| compound | space group | system | functional | remark | result |
|---|---|---|---|---|---|
| Mg<sub>2</sub>V<sub>6</sub>SnPt<sub>2</sub>O<sub>19</sub> | C2, no. 5 | - | ML-r²SCAN+U | - | predicted change in band gap per unit volumetric strain 0.5 eV |
| Ibam SiS2(010) on Pnma YScO3(100) | - | - | ML-r²SCAN+rVV10 with HSE06 band edges | - | electron barrier from the substrate into the film -2.7 eV |
| BaV<sub>5</sub>Rh<sub>2</sub> | P-4m2, no. 115 | - | ML-r2SCAN | - | first (lowest) plasmon energy 10 eV |
| K2AuGaH6 | Cm | - | ML-r²SCAN shifted to the HSE06 gap | - | ideal PCE at 0.5 μm absorber thickness (direct transitions only) 0 % |
| LiZrGa<sub>2</sub> | P4/mmm, no. 123 | - | ML-r2SCAN | - | interband contribution to ε<sub>2</sub> at 1.5 eV 17 |
| Mg3CdSe4 | P-43m | Se on Cd's site, in the growth that favours it most | ML-r²SCAN+rVV10 with HSE06 band edges | further charges may be stable | formation energy at the VBM for charge state +1 0.9 eV |
| SrCa<sub>2</sub>Au | Pnma, no. 62 | - | ML-r2SCAN | - | ω<sub>p</sub>,max 2.6 eV |
| Sn<sub>3</sub>CrO<sub>6</sub> | R3, no. 146 | - | ML-PBEsol+U | - | max. energy harvesting FoM 2.5 GPa |
| NiAl(110)/SiO<sub>2</sub>(110) (rutile structure) | - | - | ML-r²SCAN+rVV10 | this method failed a lab check | min(W<sub>sep</sub>, 2γ_metal) 0.9 J m⁻² |
| Hf<sub>28</sub>In<sub>14</sub>CoN<sub>18</sub> | P2/m, no. 10 | - | ML-r2SCAN | - | density 12 g/cm³ |
| Sr<sub>2</sub>PO<sub>3</sub>N | Pnma, no. 62 | - | ML-r2SCAN | - | energy distance from the lowest conduction band to the next 0.3 eV |
| MgBeSi<sub>2</sub>Sb<sub>2</sub>P<sub>2</sub> | P1, no. 1 | - | ML-r2SCAN | - | band gap pressure coefficient -29 meV/GPa |
| Ge<sub>2</sub>Si<sub>4</sub>O<sub>11</sub> | P-1, no. 2 | neutral vacant O site | ML-r²SCAN+U | - | net moment change per monovacancy (ΔM<sub>vac</sub>) -0.01 μ_B |
| AlFe<sub>7</sub>Co<sub>4</sub>B<sub>18</sub> | Pmmn, no. 59 | - | ML-r2SCAN | - | elastic constant C<sub>66</sub> 183 GPa |
| NaLuMo<sub>2</sub>O<sub>8</sub> | I-4, no. 82 | - | ML-r²SCAN+U shifted to the HSE06 gap | - | energy at which direct absorption first reaches 10 per micrometre 4.9 eV |
| GeTaTe<sub>4</sub> | Cmc2<sub>1</sub>, no. 36 | - | ML-r²SCAN+rVV10 | - | predicted E<sub>g</sub>^SOC 0.0 eV |